Values estimated by a neural network

Task: estimate the ML-r2SCAN+D3 result for a-SiAsTe (atomic ratio Si:As:Te = 9:50:41) (remark: a learned potential made the glass).
Answer: predicted electronic band gap ignoring tail states 1.15 eV

Task: estimate the ML-r2SCAN result for a-Si21.3Mg12.4Ti3.7O62.5 (remark: a learned potential made the glass).
Answer: predicted band gap including tail states 3.19 eV

Task: estimate the ML-HSE06 result for amorphous Al59Si41 oxynitride with 33% N (remark: a learned potential made the glass).
Answer: predicted band gap including tail states 4.31 eV

Q: What does ML-HSE06 give for a-Al22.2Si14.8O63 (remark: a learned potential made the glass)?
A: The predicted band gap including tail states is 5.60 eV.

Q: What does ML-r2SCAN+D3 give for a-GeSiSeS (atomic ratio Ge:Si:Se:S = 12:11:52:25) (remark: a learned potential made the glass)?
A: The predicted electronic band gap ignoring tail states is 2.03 eV.

Q: What does ML-HSE06 give for a-Si28.5La5.8O65.7 (remark: a learned potential made the glass)?
A: The predicted band gap including tail states is 5.87 eV.

Q: What does ML-r2SCAN+D3 give for a-AsSbSe (atomic ratio As:Sb:Se = 33:25:42) (remark: a learned potential made the glass)?
A: The predicted electronic band gap ignoring tail states is 1.37 eV.

Task: estimate the ML-r2SCAN+D3 result for a-SbTeSe (atomic ratio Sb:Te:Se = 16:16:68) (remark: a learned potential made the glass).
Answer: predicted electronic band gap ignoring tail states 1.03 eV

Q: What does ML-r2SCAN+D3 give for a-GeSiSe (atomic ratio Ge:Si:Se = 15:18:67) (remark: a learned potential made the glass)?
A: The predicted electronic band gap ignoring tail states is 1.93 eV.

Q: What does ML-r2SCAN+D3 give for a-SiAsSbTe (atomic ratio Si:As:Sb:Te = 8:25:21:46) (remark: a learned potential made the glass)?
A: The predicted electronic band gap ignoring tail states is 1.07 eV.

Q: What does ML-r2SCAN+D3 give for a-SiSbTeSe (atomic ratio Si:Sb:Te:Se = 19:11:66:4) (remark: a learned potential made the glass)?
A: The predicted electronic band gap ignoring tail states is 1.18 eV.

Task: estimate the ML-HSE06 result for a-GaSiTe (atomic ratio Ga:Si:Te = 14:20:66) (remark: a learned potential made the glass).
Answer: predicted electronic band gap ignoring tail states 1.64 eV

Task: estimate the ML-r2SCAN result for amorphous Se59Ta41 oxynitride with 12% N (remark: a learned potential made the glass).
Answer: predicted band gap including tail states 2.67 eV

Task: estimate the ML-HSE06 result for a-AsSbTeSe (atomic ratio As:Sb:Te:Se = 13:25:19:43) (remark: a learned potential made the glass).
Answer: predicted electronic band gap ignoring tail states 1.61 eV

Q: What does ML-HSE06 give for a-Mg35.1Si7.7Ti2.3O55 (remark: a learned potential made the glass)?
A: The predicted band gap including tail states is 4.71 eV.

Q: What does ML-r2SCAN+D3 give for amorphous Si24S63Se13 (remark: a learned potential made the glass)?
A: The predicted electronic band gap ignoring tail states is 2.65 eV.

Q: What does ML-HSE06 give for amorphous Si79Ta21 oxynitride with 36% N (remark: a learned potential made the glass)?
A: The predicted band gap including tail states is 3.29 eV.

Task: estimate the ML-HSE06 result for a-GaGeTe (atomic ratio Ga:Ge:Te = 8:20:72) (remark: a learned potential made the glass).
Answer: predicted electronic band gap ignoring tail states 1.26 eV

Q: What does ML-r2SCAN give for a-AlScSiO<sub>x</sub> (Al:Sc:Si = 68:22:10) (remark: a learned potential made the glass)?
A: The predicted band gap including tail states is 4.25 eV.

Task: estimate the ML-HSE06 result for a-GaGeSeS (atomic ratio Ga:Ge:Se:S = 60:4:24:12) (remark: a learned potential made the glass).
Answer: predicted electronic band gap ignoring tail states 2.03 eV

Q: What does ML-r2SCAN+D3 give for a-GaGeSeS (atomic ratio Ga:Ge:Se:S = 8:16:51:25) (remark: a learned potential made the glass)?
A: The predicted electronic band gap ignoring tail states is 1.71 eV.

Task: estimate the ML-r2SCAN+D3 result for a-SiAsSe (atomic ratio Si:As:Se = 19:3:78) (remark: a learned potential made the glass).
Answer: predicted electronic band gap ignoring tail states 1.93 eV

Q: What does ML-HSE06 give for a-Si23.8W8.8O53.9N13.5 (remark: a learned potential made the glass)?
A: The predicted band gap including tail states is 3.22 eV.

Q: What does ML-r2SCAN give for a-Si22.4La13.1O64.5 (remark: a learned potential made the glass)?
A: The predicted band gap including tail states is 4.56 eV.

Q: What does ML-HSE06 give for a-GaAsSe (atomic ratio Ga:As:Se = 7:14:79) (remark: a learned potential made the glass)?
A: The predicted electronic band gap ignoring tail states is 2.00 eV.

Task: estimate the ML-r2SCAN result for a-Si18.4Sc11.5Y8.4O51.1N10.5 (remark: a learned potential made the glass).
Answer: predicted band gap including tail states 3.57 eV

Task: estimate the ML-r2SCAN+D3 result for a-GeSbSeS (atomic ratio Ge:Sb:Se:S = 21:9:24:46) (remark: a learned potential made the glass).
Answer: predicted electronic band gap ignoring tail states 2.08 eV

Q: What does ML-HSE06 give for a-AsSeS (atomic ratio As:Se:S = 52:40:8) (remark: a learned potential made the glass)?
A: The predicted electronic band gap ignoring tail states is 2.11 eV.

Task: estimate the ML-r2SCAN result for amorphous Al48Sr41Si11 oxide (remark: a learned potential made the glass).
Answer: predicted band gap including tail states 3.88 eV

Q: What does ML-HSE06 give for a-Ga26.5Y11.9Ta1.2O60.5 (remark: a learned potential made the glass)?
A: The predicted band gap including tail states is 4.51 eV.

Q: What does ML-HSE06 give for amorphous Mg36Si31Al22Ti11 oxide (remark: a learned potential made the glass)?
A: The predicted band gap including tail states is 4.70 eV.

Task: estimate the ML-r2SCAN result for amorphous Si76Sc24 oxynitride with 33% N (remark: a learned potential made the glass).
Answer: predicted band gap including tail states 3.18 eV